Neural-network predictions (not simulated directly).

| compound | symmetry | method | √⟨v_F²⟩ [×10⁵ m/s] |
|---|---|---|---|
| Y12V3Ge3P6Se7 | I4/mmm | ML-DFT-r2SCAN | 3.83 |
| Rh8Ni9In3La3Ba | Cmcm | ML-DFT-r2SCAN | 2.36 |
| BiSnSc2 | P4/mmm | ML-r2SCAN+rVV10 | 5.88 |
| Ga5NbTi | P4/mmm | ML-DFT-r2SCAN | 6.01 |
| Rb4YTe5 | I4/m | ML-r2SCAN+rVV10 | 5.17 |
| O3LaB24 | P4/mmm | ML-DFT-r2SCAN | 6.65 |
| Pd2Ba3P4 | C2/m | ML-r2SCAN+rVV10 | 4.20 |
| AuAg2MgY4 | R-3m | ML-DFT-r2SCAN | 4.13 |
| ZnNiCoHf | F-43m | ML-DFT-r2SCAN | 4.73 |
| Pt6RhMn | Fm-3m | ML-DFT-r2SCAN | 4.04 |
| Sn2Ni9Co12Mn | P4/mmm | ML-DFT-r2SCAN | 3.36 |
| RhY2P | R3m | ML-r2SCAN+rVV10 | 3.54 |